Output of a DFT surrogate for real and hypothetical materials (not first-principles results):

- HfGaN (space group Pm, no. 6): ML-hybrid DFT (HSE06) estimated E$_{gap}$ 0.0 eV
- R3m GeTe(11-20) on Pnnm RuSb2(110): ML-r²SCAN+rVV10 with HSE06 band edges VBM of the film relative to the substrate 0.5 eV